# Machine-learning estimates for known or invented materials

* iron(III) tantalate (FeTaO4) [Cmcm, No. 63], (010) slab, from the bulk band edges: ML-hybrid DFT (HSE06) ionisation energy 9.18 eV